Estimated by a model fitted to DFT

Formula	Method	Remark	Work of separation per unit area [J m-2]
TiH2 (101) (I4/mmm)/Fe (110) (Im-3m) interface	ML-predicted r2SCAN+rVV10	-	3.71
BaNiF6 (11-20) (R-3m)/Th2N2Te (101) (I4/mmm) interface	ML-predicted r2SCAN+rVV10	-	1.91
Nb5Ge3 (110) (I4/mcm)/ScAlO3 (100) (Pnma) interface	ML-predicted r2SCAN+rVV10	this method failed a lab check: work of separation	1.8
TiN (100) (Fm-3m)/CaTiO3 (001) (Pnma) interface	ML-predicted r2SCAN+rVV10	this method failed a lab check: work of separation	1.54